Machine-learning estimates for real and hypothetical materials (not simulated directly)

ML-HSE06 gives CeFeNi2SnAu (space group P4/nmm) a predicted band gap of 0.00 eV.
ML-r2SCAN+rVV10 predicts that rhombohedral PdCoO2 (01-15) grown on tetragonal TiSb2 (110) (remark: this method failed a lab check) has a work of separation of 2.82 J/m².
ML-r2SCAN predicts that VYO4 (space group I4_1/a, #88) has a predicted band gap of 3.14 eV.
ML-r2SCAN+U and HSE06 predicts that Al2SbF9 (space group P63mc) has a static dielectric constant of 7.8.